Estimated by a model fitted to DFT

At the surrogate HSE06 level, Fe on Al's site next to La on Al's site in wurtzite AlN (remark: shallow levels aren't counted) shows a 0/-1 level, VBM-referenced of 3.37 eV. At the ML-estimated HSE06 level, the S-on-O substitution with Ga occupying one Hf site as its nearest neighbour in Hf0.5Zr0.5O2 in hafnia's polar orthorhombic form, with Hf and Zr in alternate (001) planes (remark: shallow levels aren't counted) shows a ε(+3/+1) above the valence band maximum of 2.04 eV. At the ML-HSE06 level, P on N's site next to interstitial Cr in β-Si3N4 (remark: shallow levels aren't counted) shows a E(-1/-2) − E_VBM of 5.39 eV. According to estimated hybrid DFT (HSE06), Ti on Si's site next to interstitial vanadium (V, which isn't a vacancy) in 4H-SiC (P63mc) (remark: shallow levels aren't counted) has a trap level E<sub>t</sub> − E<sub>v</sub> (1+/2+) of 1.25 eV. At the ML-predicted HSE06 level, F on As's site next to a vacancy of Ga in zinc-blende GaAs (F-43m) (remark: shallow levels aren't counted) shows a thermodynamic 0/-1 level above the valence band of 0.25 eV. According to ML-HSE06, the As_Hf-H_i complex in monoclinic HfO2 (remark: shallow levels aren't counted) has a thermodynamic -2/-4 level above the valence band of 5.14 eV. According to ML-predicted HSE06, C on O's site next to a vacancy of Al in α-Al2O3 (remark: shallow levels aren't counted) has a -4/-5 ionization level above the VBM of 5.64 eV. According to estimated HSE06, the first-neighbour pair formed by Sn substituting for Si and Sn substituting for Si in α-quartz SiO2 (P3221) (remark: shallow levels aren't counted) has a thermodynamic charge transition level (+1/0) from the valence band of 0.06 eV.